crystal & symmetry & theory & vibrational free energy at 100 K [meV atom⁻¹] \\
\hline
ZnIn2F8 & C2/m & ML-r2SCAN meta-GGA & 47.1 \\
Cr$_{2}$B$_{3}$ & P$\bar{3}$1m, trigonal & ML-r2SCAN meta-GGA & 92.0 \\
La$_{5}$In$_{3}$ & P6$_{3}$/mcm, hexagonal & ML-r2SCAN meta-GGA & 2.9 \\
PdGeSe$_{3}$ & Cmmm, orthorhombic & ML-r2SCAN+rVV10 & 23.8 \\
MgTi$_{3}$Cu$_{6}$Sn$_{2}$S$_{12}$ & I$\bar{4}$2m, tetragonal & ML-r2SCAN meta-GGA & 33.8 \\
InGa3S5 & R32 & ML-r2SCAN+rVV10 & 33.3 \\
Pb$_{2}$Zr$_{2}$O$_{7}$ & Fd$\bar{3}$m, cubic & ML-r2SCAN meta-GGA & 48.1 \\
ScMnSn & P$\bar{6}$2m, hexagonal & ML-r2SCAN meta-GGA & 24.1 \\
YWN$_{3}$ & C2/c, monoclinic & ML-r2SCAN meta-GGA & 70.6 \\
NiCu$_{2}$Be$_{3}$ & P$\bar{3}$m1, trigonal & ML-r2SCAN meta-GGA & 58.9 \\
Ni$_{2}$Ga$_{2}$O$_{5}$ & P4/mmm, tetragonal & ML-r2SCAN meta-GGA & 65.5 \\
RbRh(SO$_{4}$)$_{2}$ & R$\bar{3}$, rhombohedral & ML-r2SCAN meta-GGA & 88.6 \\
LiTbS$_{2}$ & R$\bar{3}$m, rhombohedral & ML-r2SCAN meta-GGA & 31.5 \\
C$_{6}$H$_{12}$N$_{2}$S$_{2}$ & P2$_{1}$/c, monoclinic & ML-r2SCAN+rVV10 & 207.0 \\
Y3C2 & P-3m1 & ML-r2SCAN meta-GGA & 45.6 \\
SrNi$_{2}$(PO$_{4}$)$_{2}$ & R$\bar{3}$, rhombohedral & ML-r2SCAN+U & 84.2 \\
Zr$_{3}$N$_{4}$ & Fd$\bar{3}$m, cubic & ML-r2SCAN meta-GGA & 66.1 \\
Ca$_{2}$Sm$_{2}$Gd$_{2}$Mn$_{3}$In$_{3}$O$_{18}$ & P1, triclinic & ML-r2SCAN+U & 58.4 \\
Bi$_{2}$VO$_{4}$(PO$_{4}$) & I$\bar{4}$m2, tetragonal & ML-r2SCAN meta-GGA & 70.2 \\
Sr$_{4}$TaW$_{3}$O$_{12}$ & Imm2, orthorhombic & ML-r2SCAN+U & 56.2 \\
Mg$_{2}$HgCdS$_{4}$ & I$\bar{4}$2m, tetragonal & ML-r2SCAN+rVV10 & 32.9 \\
MnMo$_{3}$Se$_{4}$S$_{4}$ & P1, triclinic & ML-r2SCAN+rVV10 & 41.0 \\
Pd$_{2}$InTe & P2$_{1}$/c, monoclinic & ML-r2SCAN meta-GGA & 12.6 \\
Be$_{2}$Ga$_{4}$Si$_{4}$MoN$_{12}$ & C2/c, monoclinic & ML-r2SCAN meta-GGA & 97.2 \\
Ag$_{2}$GaAlO$_{4}$ & P4/mmm, tetragonal & ML-r2SCAN meta-GGA & 61.3 \\
CaMnN$_{2}$ & P2$_{1}$/c, monoclinic & ML-r2SCAN meta-GGA & 61.9 \\
MgCr2S4 & Fd-3m & ML-r2SCAN meta-GGA & 46.2 \\
Na$_{2}$InGaS$_{4}$ & I$\bar{4}$2m, tetragonal & ML-r2SCAN+rVV10 & 30.5 \\
GaSi$_{4}$Te$_{2}$H$_{4}$Cl$_{3}$ & C2, monoclinic & ML-r2SCAN+rVV10 & 86.4 \\
CoAuS$_{2}$ & P2/c, monoclinic & ML-r2SCAN+rVV10 & 42.1 \\
AlMgS(AsS$_{4}$) & P$\bar{1}$, triclinic & ML-r2SCAN meta-GGA & 41.7 \\
Y$_{8}$Sb$_{3}$Te$_{4}$ & C2/m, monoclinic & ML-r2SCAN meta-GGA & 15.4 \\